{"formula": "orthorhombic CrScMgTe4", "sg": "Imma", "xc": "ML-r2SCAN meta-GGA", "C13 [GPa]": 40}
{"formula": "tetragonal ZrCuFr2Br6", "sg": "I4/mmm", "xc": "ML-r²SCAN+rVV10 shifted to the HSE06 gap", "double refraction for 589 nm light": 0.3}
{"formula": "HgScCrS4", "sg": "Imma", "case": "at 300 K", "xc": "ML-r2SCAN meta-GGA", "c-axis lattice thermal conductivity [W/mK]": 2.9}
{"formula": "cubic AgAu4Sb3", "sg": "Pm-3m", "xc": "ML-r2SCAN meta-GGA", "Young's modulus of elasticity [GPa]": 52}
{"formula": "monoclinic Nb7Er7B2O31", "sg": "C2/c", "xc": "ML-r2SCAN meta-GGA", "phonon contribution to the Helmholtz free energy (T = 50 K) [meV atom⁻¹]": 74}
{"formula": "Sr2Al2In3Cu4Rh", "sg": "Cmmm", "xc": "ML-r2SCAN meta-GGA", "remark": "probably metallic, and in good metals electrons carry most of the heat", "minimum lattice contribution to the thermal conductivity [W/mK]": 0.70}
{"formula": "monoclinic PNH3F5", "sg": "P21/c", "xc": "ML-r²SCAN+rVV10", "phonon contribution to the Helmholtz free energy (T = 1000 K) [meV atom⁻¹]": -72}
{"formula": "orthorhombic Rb7O2I3", "sg": "Amm2", "xc": "ML-HSE06 hybrid DFT", "volume [Å^3/atom]": 39}